Task: estimate the ML-r2SCAN on a learned potential's paths result for interstitial phosphorus ($\mathrm{P_{i}}$) diffusion in zirconium diphosphide (Cmcm) (path: the easiest).
Answer: migration barrier E$_m$ 0.75 eV

Task: estimate the ML-r2SCAN+U on a learned potential's paths result for cadmium vacancy migration in Cd$_2$MnSbO$_6$ (C2/m) (ion charge: 2, path: the easiest).
Answer: migration barrier E$_m$ 1.70 eV

Task: estimate the ML-r2SCAN on a learned potential's paths result for N migration by the interstitial mechanism in Y5HfN5 (C2/m) (path: the easiest).
Answer: migration barrier E$_m$ 2.24 eV

Q: What does ML-HSE06 on a learned potential's paths give for oxygen vacancy migration in Gd$_3$ScO$_6$ (R$\bar{3}$) (ion charge: -2, path: the easiest)?
A: The migration barrier E$_m$ is 0.81 eV.

Q: What does ML-r2SCAN+rVV10 on a learned potential's paths give for interstitial cadmium ($\mathrm{Cd_{i}}$) diffusion in Cd$_8$Te$_7$S (F$\bar{4}$3m) (ion charge: 2, path: the easiest)?
A: The migration barrier E$_m$ is 0.51 eV.

Task: estimate the ML-r2SCAN on a learned potential's paths result for S migration by the vacancy mechanism in Sc3CS2 (P-3m1) (path: the easiest).
Answer: migration barrier E$_m$ 3.04 eV

Q: What does ML-HSE06 on a learned potential's paths give for magnesium vacancy migration in Mg$_2$Co(VO$_4$)$_2$ (P2$_1$/c) (ion charge: 2, path: the easiest)?
A: The migration barrier E$_m$ is 1.24 eV.

Q: What does ML-HSE06 on a learned potential's paths give for sodium vacancy migration in Na$_{10}$Cu$_6$MgO$_{12}$ (Cm) (ion charge: 2, path: the easiest)?
A: The migration barrier E$_m$ is 0.54 eV.